Machine-learned estimates follow: all values approximate what the named method would give, and none is a calculation or measurement. Some random noise has been added.

The estimated hybrid DFT (HSE06) data give the pair binding energy for neutral pair from neutral constituents (positive means attraction) for a Pt–Bi defect pair (Pt_i–Bi_O) in tetragonal SrTiO3 as 2.63 eV.
Q: What is the estimated hybrid DFT (HSE06) binding energy (positive if they attract) (between neutral defects) for the boron–ruthenium complex (Bᵢ–Ru_Ga) in CuAu-type InGaAs₂ (an ordered alloy)? A: 2.01 eV.
When substitutional C on the O site paired with a Be vacancy defect in bromellite (beryllium oxide) is treated with estimated hybrid DFT (HSE06), the binding energy Eb (isolated defects minus complex) for neutral defects is 4.9 eV.
Turning to Ta on B's site next to interstitial Cl in h-BN (P63/mmc), the estimated hybrid DFT (HSE06) binding energy (positive if they attract) (between neutral defects) amounts to about 4.6 eV.
Estimated hybrid DFT (HSE06) binding energy (positive if they attract) (between neutral defects) for the Be(W)-O(i) complex in 2H-tungsten(IV) selenide (P6_3/mmc, no. 194): about 1.4 eV.
Here the association energy (neutral defects, positive if bound) for an antimony–scandium defect pair (Sb_{O}–Scᵢ) in hexagonal lanthanum(III) oxide is given by estimated hybrid DFT (HSE06) as about 3.79 eV.
The estimated hybrid DFT (HSE06) functional places the E_bind (positive means attraction) for neutral pair from neutral constituents for a niobium-for-scandium substitution adjacent to a sulfur-for-oxygen substitution in cubic scandium(III) oxide at -0.22 eV.
With the estimated hybrid DFT (HSE06) functional, the E_bind (energy released on pairing) for neutral pair from neutral constituents for the P-Al pair (P_O–Alᵢ) in cubic In₂O₃ works out to 1.5 eV.
